Machine-learning estimates, not calculations

Formula; Symmetry; Case; Method; Result
silicon; -; nearest-neighbour configuration of a single H interstitial and F at an interstitial site; ML-estimated HSE06; energy released by the reaction F_i(+1) + H_i(-1) → F_i–H_i(0) 1.57 eV
Hf0.5Zr0.5O2 in hafnia's polar orthorhombic form, with Hf and Zr in alternate (001) planes; -; Si substituting for Zr and substitutional P on the Hf site on neighbouring sites; ML-HSE06; pair binding energy at total charge -3 0.67 eV
zinc-blende CdTe; -; Ag_Cd-V_Cd pair; ML-HSE06; binding energy (positive if they attract) (Ag_Cd(-1) + v_Cd(-1) → Ag_Cd–v_Cd(-2)) -0.05 eV
wurtzite BeO; -; complex of one Nb atom in place of a host Be atom and one P atom in place of a host O atom at nearest-neighbour separation; ML-estimated HSE06; Fermi-level-dependent binding energy at the valence band's top -3.13 eV
ferroelectric orthorhombic HfO2; -; Sc occupying one Hf site next to Na occupying one Hf site; ML-estimated HSE06; energy lowering upon pairing, Na_Hf(-3) + Sc_Hf(-1) → Na_Hf–Sc_Hf(-4) -0.43 eV
c-BN; -; interstitial Cr next to interstitial H; ML-estimated HSE06; defect-pair binding energy for Cr_i(0) + H_i(-1) → Cr_i–H_i(-1) 1.5 eV
InGaZnO4; P2/m; complex of silicon replacing a zinc atom and a beryllium interstitial, an ordered alloy; estimated HSE06; association energy for Si_Zn(+2) + Be_i(+2) + 2 e⁻ → Si_Zn–Be_i(+2) -0.75 eV
alpha-Al2O3; R-3c; 1NN complex of the Li-on-Al substitution with Sb occupying one Al site; estimated HSE06; binding energy, neutral complex from neutral partners 8.65 eV
hexagonal La2O3; P-3m1; chromium atom at an interstitial site next to interstitial iron; ML-HSE06; binding energy of the neutral pair 0.59 eV
wurtzite AlN; -; 1NN complex of O on the N sublattice with the Cl-on-N substitution; surrogate HSE06; energy released by the reaction Cl_N(0) + O_N(+1) → Cl_N–O_N(+1) 1 eV
zinc-blende GaSb; F-43m; empty Ga lattice site adjacent to Li at an interstitial site; ML-predicted HSE06; energy released by the reaction v_Ga(-1) + Li_i(+1) → v_Ga–Li_i(0) 0.51 eV
cubic Y2O3; Ia-3; C atom occupying an O site next to a vacant O site; ML-predicted HSE06; binding energy for C_O(+6) + v_O(+2) → C_O–v_O(+8) -2.97 eV
zinc-blende SiGe; F-43m; first-neighbour pair formed by Se at a site normally held by Ge and an extra O atom between lattice sites, an ordered alloy; ML-estimated HSE06; binding energy for Se_Ge(+1) + O_i(0) → Se_Ge–O_i(+1) 0.28 eV
hafnon, HfSiO4; -; vacant Si site immediately neighbouring one La atom in place of a host Hf atom; surrogate HSE06; binding energy (positive if they attract) (La_Hf(+1) + v_Si(0) → La_Hf–v_Si(+1)) 1.85 eV
wurtzite ZnO; -; Sc at a site normally held by Zn adjacent to an interstitial Fe atom; ML-HSE06; equilibrium binding energy at the conduction band's bottom 0.06 eV
zinc-blende GaAs; -; Be on Ga's site next to interstitial H; estimated HSE06; binding energy of the complex formed via Be_Ga(-1) + H_i(-1) → Be_Ga–H_i(-2) -0.12 eV
diamond-cubic Ge; Fd-3m; nearest-neighbor pair of a Sb_Ge substitution and B on the Ge site; ML-HSE06; binding energy (positive if they attract) (B_Ge(-1) + Sb_Ge(+1) → B_Ge–Sb_Ge(0)) 0.34 eV
4H-SiC; -; C on Si's site next to In on C's site; ML-HSE06; neutral complex dissociation energy 2.14 eV
α-quartz GeO2; -; C_Ge substitution next to Sn on the Ge site; estimated HSE06; pair binding energy for a Fermi level at the host's own trapped hole's level 0.39 eV
wurtzite GaN; P63mc; Hf_Ga-Sn_Ga complex; estimated HSE06; binding energy (positive if they attract) (Hf_Ga(+1) + Sn_Ga(+1) + 2 e⁻ → Hf_Ga–Sn_Ga(0)) -0.31 eV
beta-Ga2O3; -; 1NN complex of the Ga vacancy with a single Sc atom replacing Ga; ML-estimated HSE06; complex binding energy for total charge +1 -0.49 eV
C; Fd-3m; nearest-neighbour pair of one C atom in an interstitial position and Si on the C sublattice; ML-estimated HSE06; binding energy at E_F = mid-gap 1.21 eV
β-Si3N4; -; Na_Si substitutional defect and one Sn atom in place of a host Si atom on neighbouring sites; estimated HSE06; E_B (neutral) 0.34 eV
ZrSiO4; I41/amd; 1NN complex of the Cr interstitial with the W_Zr substitutional defect; ML-HSE06; defect-pair binding energy for W_Zr(0) + Cr_i(+1) → W_Zr–Cr_i(+1) 1.05 eV
cubic Sc2O3; Ia-3; extra, interstitial chlorine atom beside an iron atom occupying a scandium site; ML-estimated HSE06; complex binding energy for total charge +1 0.65 eV
CuAu-I ordered InGaAs2; P-4m2; Te on As's site next to Zn on In's site, an ordered alloy; estimated HSE06; binding energy of the pair in charge state 0 0.43 eV
MgO; Fm-3m; Hf substituting for Mg next to Li at a Mg site; ML-HSE06; complex binding energy with E_F at mid-gap 1.01 eV
CaF2; Fm-3m; O_F-C_i pair; estimated HSE06; binding energy (positive if they attract) (between neutral defects) 2.28 eV
bulk 2H-MoS2; -; 1NN complex of Be at a site normally held by Mo with H at an interstitial site; estimated HSE06; neutral-state association energy 1.96 eV
sinoite (Si2N2O); -; Ca on Si's site next to a vacancy of Si; ML-HSE06; binding energy of the pair in charge state +2 2.7 eV
rhombohedral LaAlO3; -; extra, interstitial Co atom beside substitutional Hf on the Al sublattice; estimated HSE06; binding energy (positive if they attract) (Hf_Al(+1) + Co_i(0) → Hf_Al–Co_i(+1)) 0.27 eV
α-quartz SiO2; P3221; N on O's site next to Nb on Si's site; estimated HSE06; binding energy (positive if they attract) (N_O(0) + Nb_Si(+1) → N_O–Nb_Si(+1)) 0.27 eV